Crystal, Method, Remark, Work of separation [J m⁻²]
Bi(0001) on SnO2(110) (rutile structure), ML-r2SCAN+rVV10, this method failed a lab check, 0.71
Al(001) on KBr(110) (rock salt structure), ML-r2SCAN+rVV10, this method failed a lab check, 0.29
TiN(001) on Mo2C(110), ML-r2SCAN+rVV10, this method failed a lab check, 2.91
Al(111) on Y2Si2O7(110), ML-r2SCAN+rVV10, this method failed a lab check, 0.84
Mo(110) on SrO(001), ML-r2SCAN+rVV10, this method failed a lab check, 1.10
Cu3Au(111) on Si-terminated Mo3Si(110), ML-r2SCAN+rVV10, this method failed a lab check, 2.95
Pd(111) on PtSi(210) (MnP structure), ML-r2SCAN+rVV10, this method failed a lab check, 3.50
Na(110) on corundum-structured In2O3(0001), ML-r2SCAN+rVV10, this method failed a lab check, 1.72
Tl(0001) on MoN-terminated MoN(11−20), ML-r2SCAN+rVV10, this method failed a lab check, 1.62
Cd(0001) on Y2O3(110), ML-r2SCAN+rVV10, this method failed a lab check, 0.81
Bi(0001) on NbSi2(0001) (C40 structure), ML-r2SCAN+rVV10, this method failed a lab check, 1.09
RuAl(110) on TaB(111), ML-r2SCAN+rVV10, this method failed a lab check, 4.63